Machine-learning estimates for materials that may not exist

When K2Ni2(SeO4)3 [P213] is calculated with ML-r²SCAN+U, the θ_CW is -19 K.